Estimated by a model fitted to DFT

surrogate r²SCAN+rVV10 gives ε-Cu15Si4(110) covered by cubic Mo3Ge(110) an interfacial work of separation of 4.6 J m⁻².
surrogate r²SCAN+rVV10 predicts that tetragonal YB4(001) covered by β-Mn-type Mo3Al2C(100) has an interfacial work of separation of 4.1 J m⁻².
surrogate r²SCAN+rVV10 gives P-6m2 WC(10-10) on P63/mmc NiSb(10-10) an interfacial work of separation of 1.4 J m⁻².
surrogate r²SCAN+rVV10 gives cubic FeNi3(100) covered by marcasite-type CuSe2(010) an interfacial work of separation of 2.4 J m⁻².
surrogate r²SCAN+rVV10 predicts that trirutile MgSb2O6(101) covered by ε-ZnO2H2(001) has an interfacial work of separation of 1.7 J m⁻².
surrogate r²SCAN+rVV10 gives hexagonal HfB2(10-11) covered by bcc Na(110) an interfacial work of separation of 1.4 J m⁻².
surrogate r²SCAN+rVV10 gives Mg(0001)/rutile-structured RuO2(110) (remark: this method has passed no lab check, and failed one on pairs that react) an interfacial work of separation of 3.3 J m⁻².
surrogate r²SCAN+rVV10 gives orthorhombic V2MoO8(010) covered by cubic TiIr3(110) (remark: this method failed a lab check: work of separation) an interfacial work of separation of 2.8 J m⁻².